Estimates for ideal, clean interfaces

Compound	Method	Work of separation [J/m²]
zinc-blende BeTe(110)/cubic BAs(110) interface	ML-predicted r2SCAN+rVV10	0.68